- SrZnGa2S5 (space group Pna21), Zn on S's site: ML-r2SCAN+rVV10 with HSE06 band edges (remark: further charges may be stable) acceptor level (0/-) above Ev 2.72 eV
- BaSrAuAs (space group P21/c): ML-r2SCAN+rVV10 estimated Eg 0.74 eV
- Cu2Hg3H16C8N3 (space group R3m): ML-r2SCAN+rVV10 estimated Eg 0.40 eV
- tetragonal TeTi₃ (space group P4₂/mnm, tetragonal): ML-r2SCAN mean linear CTE at room temperature 10.1 ppm/K
- amorphous Ga₀.₁As₀.₁₈Se₀.₄₉S₀.₂₃: ML-r2SCAN+D3 (remark: a learned potential made the glass) formation energy -0.13 eV/atom
- amorphous Al66Si34 oxynitride with 12% N: ML-r2SCAN+rVV10 (remark: a learned potential made the glass) volumetric mass density 2.92 g/cm^3
- tetragonal Fr₂SeF₄ (space group I4/mmm, tetragonal): ML-r2SCAN+rVV10 effective mass of electrons 0.92 m0
- BaCu2GeSe4 (space group P3121), Ga on Ge's site: ML-r2SCAN+rVV10 with HSE06 band edges (remark: further charges may be stable) acceptor level (0/-) above Ev 0.07 eV
- rhombohedral Mn₂IBrCl₂ (space group R3m, rhombohedral): ML-r2SCAN+U+rVV10 effective mass of a hole (m*h) 1.44 m0
- Au2Sn5 (space group R-3m): ML-r2SCAN plasma energy ħω_p 6.99 eV
- Nb3Te on SiGe(001): ML-r2SCAN interfacial energy γ 0.59 J/m^2
- CaSnO3/K0.5Ag0.5TaO3 on KNb0.5Sb0.5O3(001): an ML model of a dielectric-dependent hybrid with spin–orbit coupling (remark: this method failed a lab check) hole barrier from the first layer into the second layer -0.89 eV